Rough figures, taken from calculations and perturbed at random.

Checked the approximate r²SCAN (VASP, relaxed) dopant segregation energy referenced to the bulk for silicon contacted by amorphous Ti₀.₅₀Si₀.₅₀ (wide sample 6) with Al in place of Si at site 3 of plane 2 (4 neighboring Si atoms) and got -1.2 eV.
Density functional theory with approximate HSE06 + SOC puts the dopant segregation energy referenced to the bulk for substitutional Ga on Si site 4 (1 Ti and 4 Si neighbors) in layer 2 of the a-Ti₀.₃₃Si₀.₆₇/Si interface (sample 2) at -1.39 eV.
Approximate HSE06 + SOC | As substituting for Si in plane 3 (site 3, 4 Si neighbors) at the a-Y₀.₃₃Si₀.₆₇/Si interface, sample 4 | dopant segregation energy referenced to the bulk | -0.63 eV
The short answer is that the approximate r²SCAN (VASP, relaxed, k points: 4) dopant segregation energy referenced to the bulk for As substituting for Si in plane 4 (site 4, 4 Si neighbors) at the a-Ti₀.₅₀Si₀.₅₀/Si interface, sample 14 is about -0.48 eV.
Question: For Sb_Si in the film at the a-Ti₀.₅₀Si₀.₅₀/Si interface (sample 4, site 2, neighbors: 5 Ti, 2 Si), what is the dopant segregation energy referenced to the bulk in approximate r²SCAN (VASP, relaxed, spin orbit: False)? Answer: -1.37 eV.
If approximate r²SCAN (Ansatz, unrelaxed) is used for Ga substituting for Si in plane 2 (site 3, 4 Si neighbors) at the a-Ni₀.₅₀Si₀.₅₀/Si interface, sample 4, the resulting dopant segregation energy referenced to the bulk is about -0.1 eV.
Using approximate r²SCAN (VASP, relaxed), we find that the dopant segregation energy referenced to the bulk for B_Ge at the a-Ti₀.₅₀(Si,Ge)0.50/Si₀.₅Ge₀.₅ contact (plane 4, site 3, 1 Ge + 3 Si neighbours, sample 2) is about -0.46 eV.
For Se for Ge in plane 5 (site 3, with 1 Ge and 3 Si as neighbours) at a contact of amorphous Ti0.33(Si,Ge)0.67 on Si0.5Ge0.5, sample 4, we find the approximate r²SCAN (Ansatz, on VASP's structure, k points: 4) dopant segregation energy referenced to the bulk to be about -0.35 eV.
Question: For P for Si in plane 4 (site 1, with 2 Ge and 2 Si as neighbours) at a contact of amorphous Ti0.50(Si,Ge)0.50 on Si0.5Ge0.5, wide sample 4, what is the dopant segregation energy referenced to the bulk in approximate r²SCAN (Ansatz, on VASP's structure)? Answer: -0.51 eV.
The approximate r²SCAN (VASP, unrelaxed, k points: 4) value of the dopant segregation energy referenced to the bulk for P for Si in the film (site 2, with 1 Ti, 2 Ge and 2 Si as neighbours) at a contact of amorphous Ti0.50(Si,Ge)0.50 on Si0.5Ge0.5, sample 15 is -0.70 eV.
As for substitutional In on Si site 1 (1 Hf and 4 Si neighbors) in layer 1 of the a-Hf₀.₅₀Si₀.₅₀/Si interface (sample 4), the dopant segregation energy referenced to the bulk with approximate r²SCAN (VASP, relaxed, spin orbit: False) comes out at -1.31 eV.
In this work, the dopant segregation energy referenced to the bulk for Sb in a void of the film (site 1, with 1 Ti and 8 Si as neighbours) at a contact of amorphous Ti0.50Si0.50 on Si, sample 25 at the approximate r²SCAN (VASP, relaxed, spin orbit: False) level is about -0.8 eV.
Question: For the P_Ge substitutional defect with 4 Ti, 1 Ge and 1 Si neighbours in the a-Ti₀.₆₂(Si,Ge)0.38 contact layer on Si₀.₅Ge₀.₅ (site 2 of sample 2), what is the dopant segregation energy referenced to the bulk in approximate r²SCAN (VASP, relaxed)? Answer: -1.49 eV.
